# Neural-network predictions for materials that may not exist

[an ML model of a dielectric-dependent hybrid + SOC] β-Al₁.₂₅In₀.₅Ga₀.₂₅O₃/β-Ga₂O₃ heterostructure on a (001) β-Al₀.₇₅In₀.₂₅GaO₃ substrate (remark: this method failed a lab check): hole barrier from the first layer into the second = -0.1 eV
[an ML model of a dielectric-dependent hybrid + SOC] β-(InₓGa₁₋ₓ)₂O₃ (x = 0.125)/β-AlInₓGa₁₋ₓO₃ (x = 0.5) heterostructure on a (010) β-In₀.₅Ga₁.₅O₃ substrate (remark: this method failed a lab check): hole barrier from the first layer into the second = 0.1 eV
[an ML model of a dielectric-dependent hybrid + SOC] LaAlₓSc₁₋ₓO₃ (x = 0.75)/AgTaO₃ heterostructure on a (001) KTaO₃ substrate (remark: this method failed a lab check): hole barrier from the first layer into the second = -0.6 eV
[an ML model of a dielectric-dependent hybrid + SOC] β-Al0.25In0.25Ga1.5O3/β-AlIn0.25Ga0.75O3 on β-AlIn0.5Ga0.5O3(010) (remark: this method failed a lab check): hole barrier from the first layer into the second = 0.1 eV